Surrogate-model predictions (not simulated directly).

When the EuSi2/Si(110) interface, with segregated Bi is calculated with ML-r²SCAN, the interfacial energy per unit area (γ_int) is 1.16 J m-2.
When the junction between β-Al0.5In0.25Ga1.25O3 and β-(Al0.25Ga0.75)2O3 grown on β-Al0.75Ga1.25O3(010) is calculated with an ML model of a dielectric-dependent hybrid + SOC (remark: this method failed a lab check), the ΔE_c (β-Al0.5Ga1.5O3 relative to β-Al0.5In0.25Ga1.25O3) is 0.31 eV.
We ran ML-r²SCAN+rVV10 with HSE06 band edges on P6/mmm SrPd5(0001) on R-3m CuAlO2(01-12) (remark: this method failed a lab check) and found that its Schottky barrier to the conduction band is 1.80 eV.
We ran ML-RPBE on the (11-21) IrLaH surface in P-62m and found that its RPBE adsorption energy of CO is -1.84 eV.
We ran ML-r²SCAN on the (11-21) surface of MgReSi in P-62m and found that its DFT-r2SCAN adsorption energy of atomic fluorine is -1.96 eV.
We ran ML-r²SCAN on MgCsAs in P6_3/mmc and found that its formation energy per atom is -0.73 eV per atom.
We ran ML-r²SCAN on Mo3Co on amorphous HfO2 (remark: a learned potential made the glass) and found that its W_sep (unrelaxed) is 2.74 J m-2.
We ran ML-r²SCAN on a-B38Co58Ni4 (remark: a learned potential made the glass; the modulus is about 15% above a fully relaxed glass's) and found that its Young's modulus is 216 GPa.